Output of a DFT surrogate for real and hypothetical materials (not first-principles results):

Crystal, Symmetry, System, Functional, Defect formation energy [eV]
rocksalt CoC, -, "neutral carbon monovacancy, C-rich limit", ML-r2SCAN, -0.75
BaMgGe, P4/nmm, "neutral Mg vacancy, Mg-rich", ML-r2SCAN, 1.82
Hg2BrF2, "P-1, No. 2", "neutral fluorine monovacancy, F-rich limit", ML-r2SCAN, 3.07
Sc2RuCuGa4, "Amm2, No. 38", "neutral gallium monovacancy, Ga-rich limit", ML-r2SCAN, 2.00
Ag2CdGeTeO3, "Cm, No. 8", "neutral silver monovacancy, Ag-rich limit", ML-r2SCAN+rVV10, 0.28
MnCo2, "Fd-3m, No. 227", "neutral manganese monovacancy, Mn-rich limit", ML-r2SCAN, 2.23
Au3TiSe4, "P1, No. 1", "neutral selenium monovacancy, Se-rich limit", ML-r2SCAN, 1.14
Hf3Zr2Au3C, "P63/mcm, No. 193", "neutral carbon monovacancy, C-rich limit", ML-r2SCAN, 2.36
Y6Zn2BiTe6O, "R3m, No. 160", "neutral zinc monovacancy, Zn-rich limit", ML-r2SCAN+rVV10, 0.07
VPdBe7, "R-3m, No. 166", "neutral vanadium monovacancy, V-rich limit", ML-r2SCAN+rVV10, 2.74
V2Pd3Se8, "Pbam, No. 55", "neutral selenium monovacancy, Se-rich limit", ML-r2SCAN+rVV10, 2.01
Mg2Cd3Te5, "I-4m2, No. 119", "neutral tellurium monovacancy, Te-rich limit", ML-HSE06, 2.91
ZrFeRhAl, "F-43m, No. 216", "neutral rhodium monovacancy, Rh-rich limit", ML-r2SCAN, 2.75
BaZrP2, "R-3m, No. 166", "neutral phosphorus monovacancy, P-rich limit", ML-r2SCAN, 2.12
AgCuAl2S4, "Pc, No. 7", "neutral copper monovacancy, Cu-rich limit", ML-r2SCAN, 0.71
Zn36Fe27Co8Pd4, "I4/mmm, No. 139", "neutral cobalt monovacancy, Co-rich limit", ML-r2SCAN, 0.55